# Values estimated by a neural network for real and hypothetical materials

Calculations on the sodium gallium sulfide Na2Ga2S7 (C2/c) with ML-r2SCAN meta-GGA yield an electron band mass of 0.82 mₑ.

With ML-HSE06 hybrid DFT, we obtain for chlorine incorporated on the sulfur sublattice (ClS) in magnesium zinc sulfide MgZn2S3 (Imm2) (remark: further charges may be stable) a charge-state transition level (0/-) referenced to the VBM of 3.53 eV.

Calculations on YHIBr(10-14) (R3m) (from the bulk band edges) with ML-r2SCAN+rVV10 yield an IP of 6.28 eV.

With ML-r2SCAN meta-GGA, we obtain for amorphous Fe47Ni42Si11 (remark: a learned potential made the glass) a mass per unit volume of 7.83 g/cm^3.

With ML-r2SCAN with hybrid band edges, we obtain for the Ti0.9Ga0.1O1.95–MoS2 monolayer interface (remark: a learned potential made the glass; this method failed a lab check) a CBO (insulator minus the semiconductor) of 0.48 eV.

With ML-r2SCAN meta-GGA, we obtain for largely disordered AgAl on a HfO2 substrate, interfacial oxygen 4.5 nm⁻² (remark: a learned potential made the glass; this method failed a lab check) an effective work function of 3.74 eV.

Calculations on F on Se's site in WSe2 (P63/mmc) (in the growth that favours it most) with ML-r2SCAN+rVV10 with HSE06 band edges (remark: further charges may be stable) yield an E_form (E_F at midgap) of 1.92 eV.

Calculations on the Y-Mg-Pt compound YMg5Pt (Cmcm) with ML-r2SCAN meta-GGA yield a ΔH_f of -0.43 eV atom⁻¹.

Calculations on LaSc2Al3 (P6/mmm) with ML-r2SCAN meta-GGA yield an intrinsic resistivity at 300 K of 38.0 micro-ohm cm.

With ML-r2SCAN+rVV10, we obtain for the lithium antimonide LiSb2 (Pna2_1) a κ_L (avg., isotopically pure, 300 K, r2SCAN-BTE) of 1.35 W/m·K.

With ML-r2SCAN+U, we obtain for Sr6MnSc(BO3)6 (P-1) a shear elastic modulus of 47.9 GPa.

Calculations on rhombohedral CuInO2(01-12) with a TiO2(100) (P4_2/mnm) overlayer with ML-r2SCAN+rVV10 (remark: this method failed a lab check) yield an interfacial work of separation of 0.96 J/m2.

With ML-r2SCAN meta-GGA, we obtain for amorphous Si42Al35Y12Ru11 oxide (remark: a learned potential made the glass) a formation energy of -2.97 eV atom⁻¹.

With ML-r2SCAN meta-GGA, we obtain for the Tl-Rh compound TlRh2 (Fd-3m) an intrinsic resistivity at 300 K of 32.6 micro-ohm cm.

With an ML model of a dielectric-dependent hybrid + spin-orbit coupling, we obtain for the SrxPb1−xTiO3 (x = 0.5)/Ba0.5Pb0.5Sn0.25Ti0.75O3 heterojunction (substrate: LSAT(001)) (remark: this method failed a lab check) a valence band offset of the first layer with respect to the second layer of 0.38 eV.

With ML-HSE06 hybrid DFT, we obtain for BaCu2GeSeS3 (P1) an ε_∞ of 5.62.

With ML-HSE06 + spin-orbit coupling, we obtain for the InxGa1−xSb (x = 0.4375)/Al0.4375Ga0.5625As0.0625Sb0.9375 heterojunction (substrate: GaSb(110)) (remark: this method failed a lab check) a valence band offset of the first layer with respect to the second layer of 0.39 eV.

With ML-HSE06 hybrid DFT, we obtain for Cd3Nb2O8 (C2/c) a predicted band-gap energy of 4.44 eV.

With ML-r2SCAN+rVV10, we obtain for amorphous La0.64Nb0.31Hf0.05O1.835 (remark: a learned potential made the glass) a Young's modulus (Y) of 82 GPa.

Calculations on monolayer α-In2Se3 (tetrahedral In down) on Mg(10-10) with ML-r2SCAN+rVV10 yield an unrelaxed W_sep of 1.10 J/m2.

Calculations on the dilute limit of Sn doping in wolfram with ML-r2SCAN meta-GGA yield a solution energy relative to the elemental solute of 1.84 eV.

Calculations on amorphous P0.61Sn0.21Ga0.18O2.215 with ML-r2SCAN meta-GGA (remark: a learned potential made the glass) yield an ε_s of 6.74.

With an ML model of the study of a defect (r2SCAN, against HSE06's band edges), we obtain for a hydrogen interstitial (H_i) in ordered CdTe0.5Se0.5 (I-42d) (remark: further charges may be stable) an E_f(defect) at E_F = (E_V + E_C)/2 for the most favorable chemical potentials of 1.52 eV.

With ML-r2SCAN meta-GGA, we obtain for amorphous Cu0.36Ti0.22Nb0.12B0.3 (remark: a learned potential made the glass; the modulus is about 15% above a fully relaxed glass's) a Young's modulus (Y) of 161 GPa.

With ML-r2SCAN meta-GGA, we obtain for the magnesium nickel oxide MgNiO2 (R-3m) a ΔH_f of -2.11 eV atom⁻¹.

With ML-r2SCAN meta-GGA, we obtain for GaAl2BN4 (P2_1) an optical dielectric constant calculated with r2SCAN of 4.69.

Calculations on Ag(001) on Al-ended AlB2(0001) (aluminium diboride structure) with ML-r2SCAN+rVV10 (remark: this method failed a lab check) yield an interfacial work of separation of 2.17 J/m2.

With ML-r2SCAN with HSE06 band edges, we obtain for lead incorporated on the oxygen sublattice (PbO) in barium carbonate (Pnma) (defect formation energy minimized over growth conditions) (remark: further charges may be stable) an E_form (E_F at midgap) of 3.65 eV.

With ML-HSE06 hybrid DFT, we obtain for amorphous Sb30Si12Se39Te19 (remark: a learned potential made the glass) a predicted band gap (tail states excluded) of 1.86 eV.

With ML-r2SCAN meta-GGA, we obtain for Sr3Sc2O5Se (P4/mmm) (remark: without LO-TO splitting) a highest phonon wavenumber at q = 0 (without LO–TO splitting) of 769 1/cm.

With ML-r2SCAN+rVV10, we obtain for amorphous B0.62Nb0.38O1.88 (remark: a learned potential made the glass) a formation energy of -2.63 eV atom⁻¹.

Calculations on the P0.8Mg0.2O2.2–SiGe3 interface with ML-r2SCAN with hybrid band edges (remark: a learned potential made the glass; this method failed a lab check) yield a CBO (insulator minus the semiconductor) of 4.29 eV.